The room-temperature ML-estimated elastic stiffness c_44 in Cs3N is 0.84 GPa.
As for B₁₃C₅, its ML-estimated elastic stiffness constant C44 is 81 GPa.
"Pt2O3","ML-estimated elastic stiffness constant C44","62 GPa"